Surrogate-model predictions

crystal	functional	work of separation [J m⁻²]
Fm-3m Co2MnGa(110) on Pnma CoB(210)	ML-estimated r²SCAN+rVV10	4.37
half-Heusler YPtSb(110) on a tetragonal CdZnTe2(100) [zincblende (110)] substrate	ML-estimated r²SCAN+rVV10	1.31